Output of a DFT surrogate (not calculations).

Crystal  Space group  Method  Result
Fe2O6ScTi  R3  ML-r²SCAN+U  hole density of states mass 18.7 m_e
PtSc3Te3  C2/m  ML-r²SCAN  colour CIELAB (L*) 67.7